formula & symmetry & method & electron-phonon resistivity at 300 K [μΩ cm] \\
\hline
TaCo$_{6}$Zn$_{5}$ & Fmmm, #69 & ML-r2SCAN meta-GGA & 30.5 \\